Crystal	Symmetry	Method	Remark	Result
TiBiSbO6	P-31c, no. 163	ML-r2SCAN meta-GGA	-	electron effective mass 0.8 m_e
BP (001) with a Nb3Ga2 overlayer	-	ML-r²SCAN with HSE06 band edges	this method failed a lab check	electron barrier 1.1 eV
Zn3BeSe4	P1, no. 1	ML-r2SCAN meta-GGA	-	mean linear thermal expansion at 300 K 8 ppm/K
Lu4HfB2	Cmmm, no. 65	ML-r2SCAN meta-GGA	-	estimated band gap 0.0 eV
Cr8W	Fmmm, no. 69	ML-r2SCAN meta-GGA	-	plasma frequency 2.8 eV
BiAuS2	P1	ML-r²SCAN+rVV10	without LO-TO splitting	highest zone-center phonon 349 cm-1
SrHfO3/K0.5Ag0.5Ta0.25Nb0.75O3 on SrTiO3(001)	-	an ML model of a dielectric-dependent hybrid + spin-orbit coupling	this method failed a lab check	electron barrier from the first layer into the second -2.9 eV
CaGa on an a-HfO2 substrate, with 2 interfacial O atoms per nm²	-	ML-r2SCAN meta-GGA	a learned potential made the glass; this method failed a lab check	effective work function 3.4 eV
film of P-3m1 Ti2O (10-10) on P6/mmm TaB2 (10-12)	-	ML-r²SCAN+rVV10	this method failed a lab check	work of separation 5.0 J/m²
Sr8P2N3	C2/m, no. 12	ML-r2SCAN meta-GGA	-	plasma frequency 0.9 eV
Al alloyed with Sn (T = 700 K)	-	ML-r2SCAN meta-GGA	-	free energy of segregation to grain boundaries -0.7 eV
Zn3YAs3 (0001)	P63/mmc, no. 194	ML-r2SCAN meta-GGA	-	surface energy 0.5 J/m2